Estimated by a model fitted to DFT

Pm-3m ScRh3(111) on P-6m2 WC(10-10) was studied in ML-r2SCAN+rVV10, where its work of separation equals 4.8 J/m².

Within ML-r2SCAN+rVV10, P-3m1 HfTe2(0001) on P6/mmm LaZn5(10-10) is found to have a work of separation of 1.1 J/m².

Within ML-r2SCAN+rVV10, P42/mnm TaO2(110) on C2/m Pt3Si(11-1) is found to have a work of separation of 1.7 J/m².

a Ta2C(01-11)/ScPd3(110) junction was studied in ML-r2SCAN+rVV10, where its work of separation equals 3.8 J/m².

a WN(10-10)/In(101) junction was studied in ML-r2SCAN+rVV10, where its work of separation equals 0.9 J/m².

a hexagonal MoTe2(0001)/Ba3P4(010) junction was studied in ML-r2SCAN+rVV10, where its work of separation equals 0.4 J/m².

an IrO2(101)/TiRu(100) junction was studied in ML-r2SCAN+rVV10, where its work of separation equals 5.8 J/m².

Fd-3m LuIr2(111) on Fd-3m LaRu2(111) was studied in ML-r2SCAN+rVV10, where its work of separation equals 4 J/m².

a Ni(100)/NbIr3(100) junction was studied in ML-r2SCAN+rVV10, where its work of separation equals 5.4 J/m².

Within ML-r2SCAN+rVV10, a Li(110)/TiSe2(0001) junction is found to have a work of separation of 1.9 J/m².

Within ML-r2SCAN+rVV10, Fm-3m Ag(111) on P-3m1 CaI2(0001) (remark: this method failed a lab check: work of separation) is found to have a work of separation of 0.3 J/m².

Within ML-r2SCAN+rVV10, I4/m Ti5Te4(110) on I-42m Cu2CdSnTe4(101) (remark: this method failed a lab check: work of separation) is found to have a work of separation of 0.8 J/m².